Task: estimate the ML-r²SCANh result for Ge₃MgN₆Ti (Amm2, no. 38).
Answer: ε_∞ 5.3

Task: estimate the ML-DFT (r2SCAN) result for CuSScTe (I2₁2₁2₁, no. 24).
Answer: ε_∞ 10

Task: estimate the ML-hybrid DFT (HSE06) result for CaO₆SiTe (P3̄1c, no. 163).
Answer: ε_∞ 3.1

Q: What does ML-r²SCAN+U and HSE06 give for CdF₁₂MgPd₂ (R3̄, no. 148)?
A: The ε_∞ is 2.7.

Q: What does ML-DFT (r2SCAN) give for Ge3SbSeCl4 (Pnma)?
A: The electronic part of the relative permittivity at the r²SCAN level is 5.8.

Q: What does ML-r²SCAN and r²SCAN+rVV10 give for Ag₂GeOTe₂ (Cmc2₁, no. 36)?
A: The ε_∞ is 11.

Task: estimate the ML-DFT (r2SCAN) result for BeBi₄O₉ (I4cm, no. 108).
Answer: electronic part of the relative permittivity at the r²SCAN level 6.1

Task: estimate the ML-DFT (r2SCAN) result for alpha-AgMgSb.
Answer: electronic part of the relative permittivity at the r²SCAN level 21

Q: What does ML-r²SCANh give for SrCa3SiN4 (I41/a)?
A: The ε_∞ is 4.9.

Task: estimate the ML-hybrid DFT (HSE06) result for Cu₄O₈Ti₃ (R32, no. 155).
Answer: ε_∞ 6.1

Task: estimate the ML-DFT (r2SCAN) result for CuLa₄LiO₈ (Cmmm, no. 65).
Answer: ε_∞ 5.3

Task: estimate the ML-DFT (r2SCAN) result for ZnSnWO6 (P-1).
Answer: ε_∞ 4.8

Task: estimate the ML-HSE06, on the structure from r²SCAN result for Bi₂O₅Si (Pnma, no. 62).
Answer: ε_∞ 4.4

Task: estimate the ML-DFT (r2SCAN) result for Br₄ClLi₅ (P3m1, no. 156).
Answer: electronic part of the relative permittivity at the r²SCAN level 2.6

Task: estimate the ML-r²SCAN and HSE06 result for F₆KNaRu (P3̄1c, no. 163).
Answer: ε_∞ 2.0

Task: estimate the ML-DFT (r2SCAN) result for K2Te3O7 (P-1).
Answer: electronic part of the relative permittivity at the r²SCAN level 3.4

Task: estimate the ML-DFT (r2SCAN) result for O₅Sc₂Si (Cmcm, no. 63).
Answer: ε_∞ 3.5

Task: estimate the ML-DFT (r2SCAN) result for AgCsSSe₃ (P2₁/c, no. 14).
Answer: electronic part of the relative permittivity at the r²SCAN level 5.5

Task: estimate the ML-DFT (r2SCAN) result for As₂CsS₆Sc (P312, no. 149).
Answer: electronic part of the relative permittivity at the r²SCAN level 4.5

Task: estimate the ML-hybrid DFT (HSE06) result for Cs₃Ga₃NaSb₅ (I4̄, no. 82).
Answer: ε_∞ 9

Q: What does ML-hybrid DFT (HSE06) give for FeMoO₆Sc (P2₁, no. 4)?
A: The ε_∞ is 5.5.

Task: estimate the ML-hybrid DFT (HSE06) result for Al₂As₃Ga (Cc, no. 9).
Answer: ε_∞ 9

Task: estimate the ML-r²SCAN and r²SCAN+rVV10 result for CsPtRb (P6₃/mmc, no. 194).
Answer: ε_∞ 6.4

Task: estimate the ML-r²SCAN and HSE06 result for Cr₉In₇S₁₂Se₁₂ (P2₁, no. 4).
Answer: ε_∞ 7.9